None of the values below was calculated or measured; each is a machine-learned estimate of what the named method would yield. Some random noise has been added.

Using ML-r²SCAN, we find that the work of separation (relaxed separated slabs minus the joined interface, per unit area, with the impurity on its preferred side) for Nb(110) in contact with Ru-terminated caesium chloride-type RuSi(111) across an interface containing 10.2 atoms/nm² of H (remark: not checked against measurements) is about 2.90 J/m^2.
The segregation energy (final minus initial energy as the dopant leaves the semiconductor interior for the best interface site) obtained with ML-r²SCAN for substitutional As on the Si site at the buried interface of ScCu-covered Si(100) (remark: an idealized interface) is -0.27 eV.
If ML-HSE06 is used for one Ti atom in an interstitial position trapped by a single Mg2V defect in Si (remark: all defects neutral), the resulting interstitial trapping energy is 1.77 eV.
Based on ML-HSE06, the cluster binding energy (isolated neutral vacancy and dopants minus the neutral cluster) for a complex of one vacancy and one As and three Be on adjoining lattice sites in elemental silicon-I is estimated at 6.5 eV.
We consider TaN(110) (rock salt type) covered first with Cr at a dose of 8.6e14 cm^-2 and then with Tl(0001) (remark: this method has passed no lab check, and failed one on pairs that react), for which the ML-r²SCAN+rVV10 relaxed separation energy per unit area is 1.79 J/m^2.
In this work, the segregation energy per dopant atom for the Sn/Si(111) interface with interstitial Ni (remark: an idealized interface) at the ML-r²SCAN level is -0.9 eV.
Property: work of separation; system: Ru(0001) on CuAl2-type Ni2B(101) with an amount of Cl equivalent to 0.85 ML between them (remark: not checked against measurements); ML-r²SCAN value: about 1.66 J/m^2.
In ML-HSE06, the trapping energy (energy released when the neutral cluster binds one more neutral interstitial) associated with an extra O atom between lattice sites bound to a dopant-vacancy complex of composition P2V in Si is 2.6 eV.
Here the E_bind (> 0 is attractive) for neutral pair from neutral constituents for the (P(Se)–v(Se)) defect complex in ZnSe is given by ML-HSE06 as about 2.6 eV.
Note on As on the Ge sublattice at the interface of Ge(110) with an overlayer of Ni2Ge (remark: an idealized interface): segregation energy with ML-r²SCAN is -1.2 eV.
